ML estimates for materials that may not exist (not calculations).

ML-r2SCAN run on La2Cu4AlSi3 (P-4m2, No. 115) finished: transverse acoustic velocity = 3.25 km/s